Predictions of a model fitted to DFT for known or invented materials (not first-principles results).

* glassy Si–Ti–O–N (18.9 at.% Si, 17.4 at.% Ti, 45.9 at.% O and 17.8 at.% N): ML-r²SCAN (remark: a learned potential made the glass) ΔE_form -2.35 eV/atom
* glassy Si–Sc–O (24.6 at.% Si, 10.5 at.% Sc and 64.9 at.% O): ML-r²SCAN (remark: a learned potential made the glass) ΔE_form -3.11 eV/atom
* glassy SnAsSbTeSe (atomic ratio Sn:As:Sb:Te:Se = 22:20:8:47:3): ML-r²SCAN+D3 (remark: a learned potential made the glass) ΔE_form -0.03 eV/atom
* amorphous Ge43Si13S44: ML-r²SCAN+D3 (remark: a learned potential made the glass) ΔE_form -0.22 eV/atom